These calculated values have been blurred a little, so none is exact.

For the E_b (positive means attraction) for (Si_Zr–Vac_O)²⁻ from Si_Zr²⁻ + Vac_O⁰ of Si replacing Zr paired with a vacant O site in m-O₂Zr (remark: some electrons of Si_Zr(-2) may be the host's own), approximate PBE0 yields 0.69 eV.
Within approximate DFT-HSE06, the E_b (positive means attraction) for neutral defects for Al replacing Si paired with F replacing O in sinoite (N₂OSi₂) (remark: the host may rearrange around F_O(0)) comes to about 4.79 eV.
Note on Pd migration by the interstitial mechanism in HfO2 (Pca21, polar orthorhombic, charge +2): E_m in the (0 1 0) plane (upper bound) with approximate DFT-r2SCAN is about 2.18 eV.
According to approximate DFT-HSE06, the change in the band offsets of Si₀.₇₅Ge₀.₂₅ relative to Si for a substitutional C impurity (Ge or Si site) at the Si₀.₇₅Ge₀.₂₅-on-Si(001) interface (at a coverage of 1.69 × 10¹⁴ atoms cm⁻²) (remark: the alloy is an ordered stand-in) equals 0.01 eV.
The approximate HSE06 + SOC number for the n-SBH change of S in a void of the film (site 1, with 1 Ti and 5 Si as neighbours) at a contact of amorphous Ti0.50Si0.50 on Si, wide sample 4 is about 0.0 eV.
Approximate PBE0 puts the (+/2+) level relative to the valence band maximum for N replacing O paired with Si replacing Ga in β-Ga₂O₃ at 1.93 eV.
Density functional theory with approximate DFT-HSE06 puts the 2D migration barrier in the (1 0 0) plane for interstitial H diffusion in monoclinic O₂Zr (P2₁/c, no. 14, charge state -1) at about 2.03 eV.
The predicted VBO (first layer − the second layer) for Si0.4375Ge0.5Sn0.0625/Si on Si0.75Ge0.25(001), using approximate HSE06 + SOC, is about 0.56 eV.
